* AlP(110)/CdCN2(01-12) interface: ML-r2SCAN+rVV10 interface dipole 1.46 eV
* KSrH3 (space group Pm-3m, No. 221), at T = 300 K: ML-r2SCAN median speed (heat carriers) 2.62 km/s
* NaAlSnO3 (space group P2_1, No. 4): ML-r2SCAN largest thickness coupling k2 5.79 %
* PtAsP (space group P2_1, No. 4): ML-r2SCAN+rVV10 vibrational free energy (50 K) 45.3 meV/atom